{"formula": "Y4ZrN5", "sg": "I4/m, No. 87", "case": "neutral missing Zr atom (v(Zr)), Zr-rich growth conditions", "xc": "ML-r2SCAN+rVV10", "energy of formation [eV]": 5.07}
{"formula": "Ti3Al4C6", "sg": "R-3m, No. 166", "case": "neutral missing C atom (v(C)), C-rich growth conditions", "xc": "ML-r²SCAN", "energy of formation [eV]": -0.19}
{"formula": "LiAl2AsS2", "sg": "I-4m2, No. 119", "case": "neutral missing As atom (v(As)), As-rich growth conditions", "xc": "ML-r²SCAN", "energy of formation [eV]": 4.42}
{"formula": "BaFe(SO4)2", "sg": "P-1, No. 2", "case": "neutral missing O atom (v(O)), O-rich growth conditions", "xc": "ML-r2SCAN+U", "energy of formation [eV]": 3.02}
{"formula": "strontium monoselenide (SrSe)", "sg": "Fm-3m, No. 225", "case": "neutral missing Se atom (v(Se)), Se-rich growth conditions", "xc": "ML-r²SCAN", "energy of formation [eV]": 5.23}
{"formula": "SrPd3Te", "sg": "I4mm, No. 107", "case": "neutral missing Sr atom (v(Sr)), Sr-rich growth conditions", "xc": "ML-r²SCAN", "energy of formation [eV]": 3.75}
{"formula": "ZnHg2AlTe4", "sg": "I-4, No. 82", "case": "neutral missing Hg atom (v(Hg)), Hg-rich growth conditions", "xc": "ML-r²SCAN", "energy of formation [eV]": 0.31}
{"formula": "Pr5Zr3N8", "sg": "R-3m, No. 166", "case": "neutral missing N atom (v(N)), N-rich growth conditions", "xc": "ML-r²SCAN", "energy of formation [eV]": 3.58}
{"formula": "Sr2Ni7GaP3", "sg": "I-4m2", "case": "neutral Ga vacancy, Ga-rich", "xc": "ML-r²SCAN", "energy of formation [eV]": 2.86}
{"formula": "Ag3CrS4", "sg": "I-42m, No. 121", "case": "neutral missing Ag atom (v(Ag)), Ag-rich growth conditions", "xc": "ML-r2SCAN+rVV10", "energy of formation [eV]": 0.91}
{"formula": "Mn2Cu3Ga", "sg": "R-3m, No. 166", "case": "neutral missing Cu atom (v(Cu)), Cu-rich growth conditions", "xc": "ML-r²SCAN", "energy of formation [eV]": 1.26}
{"formula": "Ba3Sn5", "sg": "Cmcm", "case": "neutral Sn vacancy, Sn-rich", "xc": "ML-r²SCAN", "energy of formation [eV]": 0.89}